Within ML-r2SCAN+rVV10, glassy Ga29Al6Te28S37 (remark: a learned potential made the glass) is found to have an E-modulus of 32.4 GPa.
glassy 73.9Nb2O5·26.1HfO2 was studied in ML-r2SCAN+rVV10 (remark: a learned potential made the glass), where its E-modulus equals 73 GPa.
Within ML-r2SCAN+rVV10, glassy 37.5La2O3·61.1SiO2·1.4Ta2O5 (remark: a learned potential made the glass) is found to have an E-modulus of 77 GPa.
Within ML-r2SCAN+rVV10, glassy 54.4Ta2O5·40MgO·5.6La2O3 (remark: a learned potential made the glass) is found to have an E-modulus of 98 GPa.
glassy Al0.53Si0.47O0.473N0.841 was studied in ML-r2SCAN+rVV10 (remark: a learned potential made the glass), where its E-modulus equals 204 GPa.
glassy 80.4TeO2·10.9HfO2·4.3In2O3·4.3Al2O3 was studied in ML-r2SCAN+rVV10 (remark: a learned potential made the glass), where its E-modulus equals 53 GPa.
Within ML-r2SCAN+rVV10, glassy La0.79Si0.21O0.642N0.642 (remark: a learned potential made the glass) is found to have an E-modulus of 80 GPa.
Within ML-r2SCAN+rVV10, glassy Hf0.83Sr0.17O0.896N0.623 (remark: a learned potential made the glass) is found to have an E-modulus of 132 GPa.
glassy Sn10As28Te62 was studied in ML-r2SCAN+rVV10 (remark: a learned potential made the glass), where its E-modulus equals 21.0 GPa.
glassy As55B17Te28 was studied in ML-r2SCAN+rVV10 (remark: a learned potential made the glass), where its E-modulus equals 29.3 GPa.
Within ML-r2SCAN+rVV10, glassy 54SiO2·46HfO2 (remark: a learned potential made the glass) is found to have an E-modulus of 86 GPa.
Within ML-r2SCAN+rVV10, glassy 71BaO·29Ta2O5 (remark: a learned potential made the glass) is found to have an E-modulus of 50.0 GPa.